Task: estimate the ML-DFT-HSE06 result for CaBe2V10P2O26 (F222).
Answer: estimated band gap 1.9 eV

Q: What does ML-DFT-r2SCAN give for CoTc3Si8 (Pm-3m)?
A: The mean linear thermal expansion at 300 K is 7 ppm/K.

Task: estimate the ML model of a dielectric-dependent hybrid + SOC result for the junction between KTaO3 and AgTa0.5Nb0.5O3 grown on AgTa0.25Nb0.75O3(001) (remark: this method failed a lab check).
Answer: hole barrier from the first layer into the second -0.9 eV

Task: estimate the ML-DFT-r2SCAN result for a dilute Ir solute in face-centered cubic Ag.
Answer: heat of solution from its element 1.6 eV

Task: estimate the ML-r2SCAN+rVV10 with HSE06 band edges result for I4/mmm K2HgO2 (001) with an I4/mmm Ba2ZrO4 (110) overlayer.
Answer: valence offset (film less substrate) -0.5 eV

Q: What does ML-DFT (LDA) give for a (201)-oriented surface of BaRh2In (Pnma)?
A: The surface energy is 1.0 J/m2.

Task: estimate the ML-DFT-r2SCAN result for Pd and Zn on each other's sites in Hf3Pd4Zn4 (Immm) (charge: 0).
Answer: energy to exchange two nearby atoms 0.3 eV

Task: estimate the ML-DFT-r2SCAN result for a film of MgIr2 on 6H-SiC (000-1).
Answer: interface energy 0.9 J/m²

Q: What does an ML model of a dielectric-dependent hybrid + SOC give for the junction between SrZr0.25Ti0.75O3 and BaTiO3 grown on K0.5Ag0.5NbO3(001) (remark: this method failed a lab check)?
A: The electron barrier from the first layer into the second is -0.2 eV.

Task: estimate the ML-DFT-HSE06 result for BaSr14MgScAl2 (Amm2).
Answer: estimated band gap 0.0 eV

Q: What does ML-r2SCAN+rVV10 with HSE06 band edges give for single-layer PtTe2 supported on VS2 (remark: this method failed a lab check)?
A: The electron barrier is 0.9 eV.

Task: estimate the ML-DFT-r2SCAN result for amorphous Si-Sr-La-Al-O (cation ratio Si:Sr:La:Al = 50:19:17:14) (remark: a learned potential made the glass).
Answer: formation energy -3.2 eV/atom

Q: What does ML-DFT-HSE06 give for Mg2Ti4O9 (P-3c1)?
A: The estimated band gap is 0.9 eV.

Q: What does ML-r2SCAN+rVV10 give for a (112)-oriented surface of ordered Cd0.5Hg0.5Se (P-4m2)?
A: The ionization energy is 5.7 eV.

Task: estimate the ML-r2SCAN+rVV10 with HSE06 band edges result for single-layer antimonene supported on Ru (10-11) (remark: this method failed a lab check).
Answer: electron barrier 1.0 eV

Task: estimate the ML-DFT-r2SCAN result for LiMnBe5C4N5 (R-3).
Answer: mean electron effective mass 1.5 m_e

Q: What does an ML model of a learned potential give for amorphous Sc/Ti-doped SiO2 (18 cation % Sc and 6 cation % Ti)?
A: The density is 2.4 g/cm³.

Q: What does ML-r2SCAN+U give for Cs3Rb2Cu10As3Au2O20 (R3)?
A: The bulk modulus is 33 GPa.

Task: estimate the ML-r2SCAN+rVV10, quasi-harmonic to first order result for FeCdZn2Te4 (I-42m).
Answer: mean linear thermal expansion at 300 K by r2SCAN 7 10⁻⁶/K

Q: What does ML-HSE06 + SOC give for In0.4375Al0.5625As0.375P0.625/GaAs0.375P0.625 on GaAs(110) (remark: this method failed a lab check)?
A: The electron barrier from the first layer into the second is 0.1 eV.

Q: What does ML-DFT-r2SCAN give for a largely disordered Hf3Ni gate electrode on amorphous Al2O3, with 4.5 interfacial O atoms per nm² (remark: a learned potential made the glass)?
A: The unrelaxed work of separation is 3.4 J/m².

Task: estimate the ML-DFT-r2SCAN result for amorphous gallium-antimony-tellurium (15 at.% Ga, 30 at.% Sb and 55 at.% Te) (remark: a learned potential made the glass).
Answer: static dielectric constant 32

Task: estimate the ML-DFT-r2SCAN result for the (001) surface of Y4Cr14Se21 (C2/m).
Answer: work function 4.7 eV

Task: estimate the ML-DFT-HSE06 result for a (010)-oriented surface of Er2Si2O7 (P2_1/m) (from the bulk band edges) (remark: 4f levels left out).
Answer: ionization energy 7.0 eV

Q: What does ML-r2SCAN+rVV10 give for monolayer WS2 on NiAl(110)?
A: The unrelaxed work of separation is 0.6 J/m².

Q: What does ML-r2SCAN+rVV10 give for I4/mmm WSi2(001) on P63/mmc K3P(0001), fit 2 (remark: this method failed a lab check)?
A: The work of separation is 0.7 J/m².

Task: estimate the ML-DFT-r2SCAN result for NaAgFe2S4 (I-4).
Answer: hole mass 2.0 m_e

Task: estimate the ML model of a dielectric-dependent hybrid + SOC result for β-In0.25Ga1.75O3/β-Al0.75Ga1.25O3 on β-Al0.5Ga1.5O3(001) (remark: this method failed a lab check).
Answer: electron barrier from the first layer into the second 0.9 eV

Q: What does ML-DFT-r2SCAN give for ScZn6Co8Re6 (Immm)?
A: The mean linear thermal expansion at 300 K is 9 ppm/K.

Q: What does ML-DFT-r2SCAN give for Be7Tl7RhF24 (Pm)?
A: The bulk modulus is 29 GPa.

Q: What does ML-r2SCAN+rVV10 give for a film of P-3m1 Ge2Sb2Te5 (0001) on I-4 Cu2ZnSnS4 (100) (remark: this method failed a lab check)?
A: The work of separation is 0.2 J/m².

Q: What does ML-r2SCAN with HSE06 band edges give for the point defect N_P in HgPbP14 (Pnma) (in the growth that favours it most) (remark: further charges may be stable)?
A: The formation energy with Fermi level in mid gap is 1.3 eV.